Estimates from a network trained on simulations for materials that may not exist.

NbBi3O5Cl4 (space group Cc) / ML-r2SCAN / mean linear thermal expansion at 300 K: 17 ppm/K
cubic Laves phase Ni2Sc / ML-r2SCAN, quasi-harmonic to first order / mean linear thermal expansion at 300 K by r2SCAN: 11 10⁻⁶/K
SnCdFr2 (space group Cmcm) / ML-r2SCAN, quasi-harmonic to first order / mean linear thermal expansion at 300 K by r2SCAN: 27 10⁻⁶/K
V2ThPbO8 (space group C2) / ML-r2SCAN, quasi-harmonic to first order / mean linear thermal expansion at 300 K by r2SCAN: 8 10⁻⁶/K
TiCo16Ni3 (space group P-42c) / ML-r2SCAN, quasi-harmonic to first order / mean linear thermal expansion at 300 K by r2SCAN: 12 10⁻⁶/K
Ni2CaSb2 (space group C2/m) / ML-r2SCAN / mean linear thermal expansion at 300 K: 16 ppm/K
WSeO (space group P-3m1) / ML-r2SCAN+rVV10 / mean linear thermal expansion at 300 K: 7 ppm/K
PrSi2P6 (space group Cmc21) / ML-r2SCAN+rVV10, quasi-harmonic to first order / mean linear thermal expansion at 300 K by r2SCAN: 6 10⁻⁶/K